Formula & Functional & Remark & Work of adhesion (at most twice the metal's surface energy) [J/m²] \\
\hline
Zn(0001) on BeO(10−10) (wurtzite structure) & ML-r2SCAN+rVV10 & this method failed a lab check & 0.444 \\